These calculated values have been blurred a little, so none is exact

4H-SiC (P6$_{3}$mc), complex formed by Cl on the C site and vanadium on the Si site
functional: approximate HSE
binding energy (positive if they attract) (Fermi level at the conduction band's bottom): 0.99 eV

HfZrO$_{4}$ (Pc), complex formed by La on the Zr site and Sc on the Hf site, an ordered alloy
functional: approximate HSE
binding energy (positive if they attract) (La_Zr(-1) + Sc_Hf(-1) → La_Zr–Sc_Hf(-2)): -0.17 eV

h-BN, complex formed by Al on the B site and C on the B site
functional: approximate HSE
binding energy (positive if they attract) (Al_B(-1) + C_B(0) → Al_B–C_B(-1)): 0.74 eV

theta-Al$_{2}$O$_{3}$ (C2/m), complex formed by Hf on the Al site and Si on the Al site
functional: approximate HSE
binding energy (positive if they attract) (Hf_Al(+1) + Si_Al(+1) → Hf_Al–Si_Al(+2)): -0.62 eV